Estimated by a model fitted to DFT

| Crystal | Method | W_sep [J/m^2] |
|---|---|---|
| RbYS2(10-14) (R-3m) on top of SrF2(110) (Fm-3m) | ML-estimated r2SCAN+rVV10 | 0.8 |
| P63/mmc Ti(10-10) on I41md TaAs(001) | ML-estimated r2SCAN+rVV10 | 4.88 |